Formula & Functional & Remark & Hole barrier from the first layer into the second [eV] \\
\hline
interface of InAsP (P fraction 0.875) with CdMgSe (Cd fraction 0.1875), strained to InP (001) & ML-HSE06 + SOC & this method failed a lab check & 1.2 \\
interface of GaAsSb (Sb fraction 0.75) with GaSb, strained to InP (001) & ML-HSE06 + SOC & this method failed a lab check & -0.2 \\
interface of Al$_{0.5625}$Ga$_{0.4375}$As$_{0.0625}$Sb$_{0.9375}$ with In$_{0.6875}$Ga$_{0.3125}$As$_{0.375}$Sb$_{0.625}$, strained to InAs (001) & ML-HSE06 + SOC & this method failed a lab check & -0.2 \\
interface of In$_{0.5625}$Al$_{0.1875}$Ga$_{0.25}$As$_{0.75}$Sb$_{0.25}$ with AlAsSb (Sb fraction 0.6875), strained to AlSb (001) & ML-HSE06 + SOC & this method failed a lab check & 0.1 \\
interface of CdS with Hg$_{0.3125}$Cd$_{0.1875}$Mg$_{0.5}$S$_{0.3125}$Se$_{0.6875}$, strained to GaAs (001) & ML-HSE06 + SOC & this method failed a lab check & -0.4 \\
interface of Hg$_{0.6875}$Zn$_{0.1875}$Cd$_{0.125}$S$_{0.0625}$Te$_{0.9375}$ with CdTe, strained to CdTe (001) & ML-HSE06 + SOC & this method failed a lab check & 0.3 \\
interface of ZnCdS (Zn fraction 0.6875) with Si, strained to GaAs (001) & ML-HSE06 + SOC & this method failed a lab check & -1.3 \\
interface of InGaAs (In fraction 0.1875) with MgSe, strained to InAs (001) & ML-HSE06 + SOC & this method failed a lab check & 1.9 \\
interface of AlAs with GaAsP (P fraction 0.5), strained to ZnSe (110) & ML-HSE06 + SOC & this method failed a lab check & -0.4 \\
interface of AlAsP (P fraction 0.4375) with In$_{0.9375}$Ga$_{0.0625}$As$_{0.875}$P$_{0.125}$, strained to GaAs (001) & ML-HSE06 + SOC & this method failed a lab check & -0.9 \\
GaSb/In0.875Al0.125P on AlSb(110) & ML-HSE06 + SOC & this method failed a lab check & 0.8 \\
interface of In$_{0.1875}$Ga$_{0.8125}$As$_{0.1875}$Sb$_{0.8125}$ with GaPSb (Sb fraction 0.625), strained to Al$_{0.375}$Ga$_{0.625}$As (001) & ML-HSE06 + SOC & this method failed a lab check & 0.4 \\